Cs₃ZnH₅ (No. 140) by ML-hybrid DFT (HSE06) => electronic polarizability volume 20.2 Å³ per formula unit
Mg₆Al₂As₃P₁₁C₆ (No. 31) by ML-r2SCAN and r2SCAN+rVV10 => electronic polarizability volume 63.1 Å³ per formula unit
potassium orthosilicate (K₄SiO₄) (No. 14) by ML-DFT (r2SCAN) => electronic polarizability volume 12.5 Å³ per formula unit
Mn₂Cd₂TeSe₃ (No. 5) by ML-hybrid DFT (HSE06) => electronic polarizability volume 33.1 Å³ per formula unit